Estimates for ideal, clean interfaces

cubic HfIr3 (100) deposited on orthorhombic Cr3C2 (001) | estimated r2SCAN+rVV10 | work of separation: 6.36 J m⁻²
tetragonal Zr5Te4 (100) deposited on orthorhombic Ni3B (011) | estimated r2SCAN+rVV10 | work of separation: 2.45 J m⁻²
orthorhombic V2B3 (010) deposited on hexagonal YGa2 (10-11) | estimated r2SCAN+rVV10 | work of separation: 3.14 J m⁻²
orthorhombic BiVO4 (010) deposited on HfO2 (100) [Pca21] | estimated r2SCAN+rVV10 | work of separation: 1.74 J m⁻²
orthorhombic Sr2SnS4 (100) deposited on cubic SrF2 (110) | estimated r2SCAN+rVV10 | work of separation: 0.63 J m⁻²
cubic ScPt3 (110) deposited on monoclinic NbAs2 (20-1) | estimated r2SCAN+rVV10 | work of separation: 3.14 J m⁻²
Pnma PtGe(011) on I-42d CuAlTe2(103) | estimated r2SCAN+rVV10 (remark: this method failed a lab check: work of separation) | work of separation: 0.77 J m⁻²
hexagonal Ni3N (11-21) deposited on trigonal Ta2N (10-10) | estimated r2SCAN+rVV10 | work of separation: 4.11 J m⁻²
tetragonal Sn (100) deposited on orthorhombic Pd3S (001) | estimated r2SCAN+rVV10 | work of separation: 2.59 J m⁻²
cubic HoHg (111) deposited on cubic InTe (110) | estimated r2SCAN+rVV10 | work of separation: 2.04 J m⁻²
P6422 TaSi2(0001) on P-6m2 TaN(10-10) | estimated r2SCAN+rVV10 | work of separation: 2.62 J m⁻²
hexagonal TaB2 (10-11) deposited on hexagonal NbSe2 (0001) | estimated r2SCAN+rVV10 | work of separation: 0.96 J m⁻²